Surrogate-model predictions

## cubic Sr3SnO(110)/cubic Cu(111)
surrogate r²SCAN+rVV10 results
work of separation: 1.22 J/m²

## tetragonal Zr5Te4(100)/orthorhombic SrRuO3(100)
surrogate r²SCAN+rVV10 results
work of separation: 2.01 J/m²

## monoclinic CuAl(10-1)/orthorhombic SrSi6N8(010)
surrogate r²SCAN+rVV10 results
remark: this method failed a lab check: work of separation
work of separation: 2.3 J/m²

## tetragonal AgLaOS(001)/tetragonal BaTiO3(110)
surrogate r²SCAN+rVV10 results
work of separation: 0.69 J/m²